Surrogate-model predictions

P6₃/mmc MoSe₂ (0001) grown on Pnna BiNbO₄ (010) by surrogate r2SCAN+rVV10 -> interfacial work of separation 0.3 J m-2
Pm-3m AuZn (100) grown on I4₁/amd CaCrO₄ (100) by surrogate r2SCAN+rVV10 (remark: this method failed a lab check: work of separation) -> interfacial work of separation 1.1 J m-2
P63/mmc Cd(10-10) on P63/mmc Ti(0001) by surrogate r2SCAN+rVV10 -> interfacial work of separation 2.7 J m-2
P6₃mc PbI₂ (0001) [4H polytype] grown on P6₃/mmc Al₅C₃N (0001) by surrogate r2SCAN+rVV10 -> interfacial work of separation 0.3 J m-2
Pm-3m CuAu₃ (100) grown on Pnma LaInO₃ (100) by surrogate r2SCAN+rVV10 (remark: this method failed a lab check: work of separation) -> interfacial work of separation 1.4 J m-2
Pm-3m NdB₆ (111) grown on Pmmn Cu₃Al (100) by surrogate r2SCAN+rVV10 -> interfacial work of separation 2 J m-2
Fm-3m HfC (100) grown on Pmmn Cu₃Ge (001) by surrogate r2SCAN+rVV10 -> interfacial work of separation 2.2 J m-2
P6₄22 TaSi₂ (10-10) grown on I4/mcm Mo₅Si₃ (110) by surrogate r2SCAN+rVV10 -> interfacial work of separation 4.2 J m-2
P4/mmm Ba₂Nb₅O₉ (001) grown on Fd-3m ZnGa₂O₄ (100) by surrogate r2SCAN+rVV10 (remark: this method failed a lab check: work of separation) -> interfacial work of separation 2.1 J m-2
Fd-3m YIr₂ (111) grown on P6₃/mmc SrAgP (0001) by surrogate r2SCAN+rVV10 (remark: this method failed a lab check: work of separation) -> interfacial work of separation 2.7 J m-2
P63/mmc Dy(0001) on Pmn21 WTe2(001) by surrogate r2SCAN+rVV10 -> interfacial work of separation 1.7 J m-2
Pm-3m TmMg (100) grown on Fm-3m LiCl (100) by surrogate r2SCAN+rVV10 (remark: this method failed a lab check: work of separation) -> interfacial work of separation 0.7 J m-2